Estimated by a model fitted to DFT

ML-estimated r²SCAN+rVV10 predicts that I41md TaAs(001) on Fm-3m K2Te(111) (remark: this method failed a lab check: work of separation) has a work of separation of 0.73 J m⁻².
ML-estimated r²SCAN+rVV10 gives the TiRu(100)/SrTl(100) interface a work of separation of 2.52 J m⁻².
ML-estimated r²SCAN+rVV10 gives the Ca2Nb2O7(110)/Sr2PdO3(001) interface a work of separation of 0.99 J m⁻².
ML-estimated r²SCAN+rVV10 gives I4/mcm Nb5Si3(110) on Im-3m Ra(110) a work of separation of 1.7 J m⁻².
ML-estimated r²SCAN+rVV10 predicts that the Nb5Te4(100)/MgSc2S4(110) interface (remark: this method failed a lab check: work of separation) has a work of separation of 0.56 J m⁻².
ML-estimated r²SCAN+rVV10 gives the Ba2ZnN2(001)/BaGeO3(001) interface a work of separation of 0.65 J m⁻².
ML-estimated r²SCAN+rVV10 predicts that the monoclinic MoO2(10-1)/CrB4(001) interface has a work of separation of 3.21 J m⁻².
ML-estimated r²SCAN+rVV10 gives P63/mmc NbSe2(0001) on I-42d CuInSe2(101) (remark: this method failed a lab check: work of separation) a work of separation of 0.33 J m⁻².